Estimated by a model fitted to DFT

wurtzite AlN, one Mg atom in place of a host Al atom as a nearest neighbour of Ta at a site normally held by Al by estimated HSE06 → fixed-charge binding energy (q = 0) 0.66 eV